Surrogate-model predictions:

We ran ML-r²SCAN+U on RbSr₂Ni₂F₉ (No. 2) and found that its ΔE to next CB (same spin) is 0.0 eV.
We ran ML-r²SCAN+U on K4NiSbO6 (C2) and found that its ΔE to next CB (same spin) is 1.7 eV.
When K₃Sr₂RuO₆ (No. 12) is calculated with ML-DFT-r2SCAN, the ΔE to next CB (same spin) is 0.0 eV.
We ran ML-r²SCAN+rVV10 on AgTlOsCl₆ (No. 2) and found that its ΔE to next CB (same spin) is 0.0 eV.
When Rb₂ReI₂Br₄ (No. 12) is calculated with ML-r²SCAN+rVV10, the ΔE to next CB (same spin) is 0.0 eV.
We ran ML-DFT-r2SCAN on Sr₂SmCu₂GaO₇ (No. 46) and found that its ΔE to next CB (same spin) is 0.0 eV.
We ran ML-r²SCAN+rVV10 on La₆FeBr₁₀ (No. 2) and found that its ΔE to next CB (same spin) is 0.0 eV.
When Sb₂MnGeS₆ (No. 146) is calculated with ML-DFT-r2SCAN, the ΔE to next CB (same spin) is 0.2 eV.
When C₃₀H₁₀Eu₄O₂₆ (No. 2) is calculated with ML-r²SCAN+rVV10, the ΔE to next CB (same spin) is 0.0 eV.
When Na6VB3SO9 (R-3c) is calculated with ML-DFT-r2SCAN, the ΔE to next CB (same spin) is 0.0 eV.
We ran ML-r²SCAN+rVV10 on SrFe₂Se₃ (No. 82) and found that its ΔE to next CB (same spin) is 0.1 eV.
When NaNiZr₂F₁₁ (No. 12) is calculated with ML-r²SCAN+U, the ΔE to next CB (same spin) is 0.0 eV.
We ran ML-r²SCAN+rVV10 on CsPuTe₂ (No. 166) and found that its ΔE to next CB (same spin) is 0.0 eV.
When Li₃Zn₂Fe₃H₂O₁₀ (No. 12) is calculated with ML-r²SCAN+U, the ΔE to next CB (same spin) is 0.1 eV.
When Ho₂MgMnO₆ (No. 12) is calculated with ML-r²SCAN+U, the ΔE to next CB (same spin) is 0.2 eV.
When Zn₂Ba(VO₄)₂ (No. 14) is calculated with ML-r²SCAN+U, the ΔE to next CB (same spin) is 0.0 eV.